Estimated by a model fitted to DFT

Q: What does ML-estimated HSE06 give for a pair made of an interstitial lithium atom and a zirconium-site vacancy in m-zirconia?
A: The binding energy (positive if they attract) (Fermi level at the host's own trapped hole's level) is 1.72 eV.